Estimates for ideal, clean interfaces

Crystal & Functional & Remark & Work of separation [J m⁻²] \\
\hline
tetragonal Nb$_5$Ge$_3$(211)/tetragonal Tb$_2$O$_2$Te(101) stack & ML-predicted r2SCAN+rVV10 & this method failed a lab check: work of separation & 1.65 \\
tetragonal CuMnAs(100)/monoclinic Ba$_2$ZnO$_3$(010) stack & ML-predicted r2SCAN+rVV10 & this method failed a lab check: work of separation & 0.7 \\
face-centered cubic Au(111)/hexagonal WB$_2$(10$\bar{1}$2) stack & ML-predicted r2SCAN+rVV10 & - & 2.78 \\
Pm-3m ErMg(111) on Pm-3n V3Si(110) & ML-predicted r2SCAN+rVV10 & - & 3.26 \\